amorphous Cu74W26 oxide was studied in ML-r2SCAN with HSE06's shift (remark: a learned potential made the glass; this method failed a lab check), where its estimated band gap energy by the Tauc method equals 3.65 eV.
Within ML-r2SCAN with HSE06's shift, amorphous tantalum aluminum gallium germanium oxide (Al/(Ta+Al+Ga+Ge) = 0.15, Ga/(Ta+Al+Ga+Ge) = 0.14, Ge/(Ta+Al+Ga+Ge) = 0.05) (remark: a learned potential made the glass; this method failed a lab check) is found to have an estimated band gap energy by the Tauc method of 4.80 eV.
Within ML-r2SCAN with HSE06's shift, amorphous silicon boron barium germanium oxide (B/(Si+B+Ba+Ge) = 0.23, Ba/(Si+B+Ba+Ge) = 0.07, Ge/(Si+B+Ba+Ge) = 0.03) (remark: a learned potential made the glass; this method failed a lab check) is found to have an estimated band gap energy by the Tauc method of 6.72 eV.
amorphous Al80Sn20 oxide was studied in ML-r2SCAN with HSE06's shift (remark: a learned potential made the glass; this method failed a lab check), where its estimated band gap energy by the Tauc method equals 3.99 eV.
Within ML-r2SCAN with HSE06's shift, amorphous lead lanthanum oxide (La/(Pb+La) = 0.38) (remark: a learned potential made the glass; this method failed a lab check) is found to have an estimated band gap energy by the Tauc method of 2.60 eV.
Within ML-r2SCAN with HSE06's shift, amorphous hafnium tungsten oxide (W/(Hf+W) = 0.26) (remark: a learned potential made the glass; this method failed a lab check) is found to have an estimated band gap energy by the Tauc method of 4.15 eV.
Within ML-r2SCAN with HSE06's shift, amorphous Hf52Si48 oxynitride with 25% N (remark: a learned potential made the glass; this method failed a lab check) is found to have an estimated band gap energy by the Tauc method of 4.34 eV.
amorphous In–Te–Se (21 at.% In, 26 at.% Te and 53 at.% Se) was studied in ML-r2SCAN with HSE06's shift (remark: a learned potential made the glass; this method failed a lab check), where its estimated band gap energy by the Tauc method equals 0.92 eV.
amorphous As45Ge12In12Te31 was studied in ML-r2SCAN with HSE06's shift (remark: a learned potential made the glass; this method failed a lab check), where its estimated band gap energy by the Tauc method equals 0.62 eV.
amorphous LaBON (25.3 at.% La, 16.2 at.% B, 50.9 at.% O and 7.6 at.% N) was studied in ML-r2SCAN with HSE06's shift (remark: a learned potential made the glass; this method failed a lab check), where its estimated band gap energy by the Tauc method equals 4.42 eV.
amorphous tantalum germanium barium titanium oxide (Ge/(Ta+Ge+Ba+Ti) = 0.22, Ba/(Ta+Ge+Ba+Ti) = 0.17, Ti/(Ta+Ge+Ba+Ti) = 0.1) was studied in ML-r2SCAN with HSE06's shift (remark: a learned potential made the glass; this method failed a lab check), where its estimated band gap energy by the Tauc method equals 4.64 eV.
amorphous Zr45Hf24Ta22Ti9 oxide was studied in ML-r2SCAN with HSE06's shift (remark: a learned potential made the glass; this method failed a lab check), where its estimated band gap energy by the Tauc method equals 4.59 eV.
amorphous aluminum zinc silicon phosphorus oxide (Zn/(Al+Zn+Si+P) = 0.36, Si/(Al+Zn+Si+P) = 0.18, P/(Al+Zn+Si+P) = 0.04) was studied in ML-r2SCAN with HSE06's shift (remark: a learned potential made the glass; this method failed a lab check), where its estimated band gap energy by the Tauc method equals 4.30 eV.
amorphous SiLaON (20.7 at.% Si, 19.8 at.% La, 36.3 at.% O and 23.2 at.% N) was studied in ML-r2SCAN with HSE06's shift (remark: a learned potential made the glass; this method failed a lab check), where its estimated band gap energy by the Tauc method equals 4.08 eV.
amorphous Hf39Lu31Fe18Si12 oxide was studied in ML-r2SCAN with HSE06's shift (remark: a learned potential made the glass; this method failed a lab check), where its estimated band gap energy by the Tauc method equals 4.49 eV.
Within ML-r2SCAN with HSE06's shift, amorphous Ta53Ti24Mg23 oxide (remark: a learned potential made the glass; this method failed a lab check) is found to have an estimated band gap energy by the Tauc method of 4.41 eV.
Within ML-r2SCAN with HSE06's shift, amorphous Sn46In36Al18 oxide (remark: a learned potential made the glass; this method failed a lab check) is found to have an estimated band gap energy by the Tauc method of 2.44 eV.
amorphous gallium tantalum oxide (Ta/(Ga+Ta) = 0.25) was studied in ML-r2SCAN with HSE06's shift (remark: a learned potential made the glass; this method failed a lab check), where its estimated band gap energy by the Tauc method equals 4.50 eV.
Within ML-r2SCAN with HSE06's shift, amorphous Sb59Te28In13 (remark: a learned potential made the glass; this method failed a lab check) is found to have an estimated band gap energy by the Tauc method of 0.27 eV.
amorphous Ga–Ge–Si (30 at.% Ga, 29 at.% Ge and 41 at.% Si) was studied in ML-r2SCAN with HSE06's shift (remark: a learned potential made the glass; this method failed a lab check), where its estimated band gap energy by the Tauc method equals 0.98 eV.
Within ML-r2SCAN with HSE06's shift, amorphous Ge56Si17Te17Se10 (remark: a learned potential made the glass; this method failed a lab check) is found to have an estimated band gap energy by the Tauc method of 0.58 eV.
Within ML-r2SCAN with HSE06's shift, amorphous Sb26Ge41Te33 (remark: a learned potential made the glass; this method failed a lab check) is found to have an estimated band gap energy by the Tauc method of 0.29 eV.
amorphous Ga–Sb–Te–Se (9 at.% Ga, 58 at.% Sb, 19 at.% Te and 14 at.% Se) was studied in ML-r2SCAN with HSE06's shift (remark: a learned potential made the glass; this method failed a lab check), where its estimated band gap energy by the Tauc method equals 0.38 eV.
Within ML-r2SCAN with HSE06's shift, amorphous Ge11Te80In9 (remark: a learned potential made the glass; this method failed a lab check) is found to have an estimated band gap energy by the Tauc method of 0.59 eV.